Machine-learning estimates, not calculations

Crystal & Method & Remark & Result \\
\hline
thallium hexachloroplatinate (111)/barium zincate (101̄0) interface & ML-estimated r2SCAN+rVV10 & - & work of separation (WoS) 0.6 J/m2 \\
body-centered cubic tungsten(111)/titanium disilicide (021) [Cmcm] interface & ML-estimated r2SCAN+rVV10 & - & work of separation (WoS) 4.7 J/m2 \\
potassium(110) coating on strontium hafnate (001) (orthorhombic perovskite structure) & ML-estimated r2SCAN+rVV10 & this method failed a lab check: a work of adhesion's change between two substrates & interfacial cleavage energy 0.6 J/m2 \\
trinickel silicide (111)/rhombohedral molybdenum disulfide (0001) interface & ML-estimated r2SCAN+rVV10 & this method failed a lab check: work of separation & work of separation (WoS) 1.1 J/m2 \\
osmium(0001)/BaMoO₃(110) interface & ML-estimated r2SCAN+rVV10 & - & work of separation (WoS) 1.8 J/m2 \\
niobium-tin(110)/strontium oxide (100) interface & ML-estimated r2SCAN+rVV10 & this method failed a lab check: work of separation & work of separation (WoS) 1.6 J/m2 \\
AlTi₄N₃(0001)/hexagonal niobium nitride (101̄0) interface & ML-estimated r2SCAN+rVV10 & - & work of separation (WoS) 4.9 J/m2 \\
zinc(0001) coating on silica(0001) (quartz structure) & ML-estimated r2SCAN+rVV10 & this method failed a lab check: a work of adhesion's change between two substrates & interfacial cleavage energy 0.2 J/m2 \\